Learned estimates of DFT results for known or invented materials (not first-principles results)

| formula | symmetry | case | functional | remark | result |
|---|---|---|---|---|---|
| BeAs2 | C2/c, monoclinic | Ge_As center | ML-HSE06 hybrid DFT | further charges may be stable | transition level above valence band (0/-1) 0.04 eV |
| Ta2C on Si (111), with Au segregation | - | - | ML-r2SCAN with HSE06 band edges | this method failed a lab check | electron barrier 0.48 eV |
| KTeSb3 | C2/m | - | ML-r2SCAN+rVV10 | - | hole mass 0.48 m_e |
| melt-quenched amorphous Si0.61Al0.24Sc0.15Ox | - | - | ML-HSE06 hybrid DFT | a learned potential made the glass | predicted gap with tail states 5.67 eV |
| PdSn on ZnO (000-1) | - | - | ML-r2SCAN with HSE06 band edges | this method failed a lab check | electron barrier 0.37 eV |
| Sc2S3 (scandium(III) sulfide) | Fddd, orthorhombic | P_S center | ML-DD-RSH-CAM | further charges may be stable | transition level above valence band (+1/0) 0.89 eV |
| LiFeCaAl | F-43m, cubic | (100) facet | ML-r2SCAN meta-GGA | - | work function 2.81 eV |
| crystalline CrN/a-Al2O3 stack, with 2 O/nm² at the interface | - | - | ML-r2SCAN meta-GGA | a learned potential made the glass; this method failed a lab check | effective work function 4.76 eV |
| Pd7Sn4 | Cmmm, orthorhombic | - | ML-r2SCAN meta-GGA | - | plasma frequency 4.45 eV |
| Mn3Co14Ni13Sn3 | Pmmn | (001) surface | ML-r2SCAN meta-GGA | - | work function 4.52 eV |
| GdClF2 | Cmcm, orthorhombic | - | ML-DD-r2SCANH with spin-orbit coupling | - | predicted band gap 8.39 eV |
| Ta2O5 (tantala) | P2_1/m, monoclinic | neutral Vac_Ta center, Ta-rich | ML-r2SCAN+rVV10 | - | formation energy 14.96 eV |
| Ba2SnBi2 | Immm, orthorhombic | (112) facet | ML-r2SCAN meta-GGA | - | surface energy 0.39 J/m2 |
| MnCuFe2 | P4/mmm, tetragonal | - | ML-r2SCAN meta-GGA | - | shear modulus 65 GPa |
| SnMn3O7 | P2_1/m, monoclinic | - | ML-r2SCAN meta-GGA | - | shear modulus 72 GPa |
| melt-quenched amorphous Si-Ta-Y-O-N (cation ratio Si:Ta:Y = 85:9:6, N/(N+O) = 0.14) | - | - | ML-r2SCAN meta-GGA | a learned potential made the glass | formation energy -2.64 eV/atom |
| BaNbVO6 | Pmc2_1, orthorhombic | - | ML-r2SCAN+rVV10 | - | hole mass 3.24 m_e |
| AlInN2 (010) [Pmc2_1] [wurtzite (10-10)] contacted by Pt (110) [Fm-3m] | - | - | ML-r2SCAN+rVV10 with HSE06 band edges | this method failed a lab check | electron barrier 1.07 eV |
| CaSnO3/SrTiO3 heterostructure on SrGeO3(001) | - | - | an ML model of a dielectric-dependent hybrid + SOC | this method failed a lab check | electron barrier from the first layer into the second -0.85 eV |
| Dy2Ni12P7 | P-6, hexagonal | - | ML-r2SCAN meta-GGA | 4f levels left out | predicted band gap 0.00 eV |
| KIn3S5 | R32 | - | ML-r2SCAN+rVV10 | - | hole mass 2.47 m_e |
| La6Th2Ni2Ge5 | C2, monoclinic | - | ML-r2SCAN meta-GGA | - | predicted band gap 0.00 eV |
| NiRhB | F-43m | neutral B vacancy, B-rich | ML-r2SCAN meta-GGA | - | formation energy 1.17 eV |
| Ba2InPtO6 | Fm-3m, cubic | - | ML-r2SCAN meta-GGA | - | predicted band gap 0.00 eV |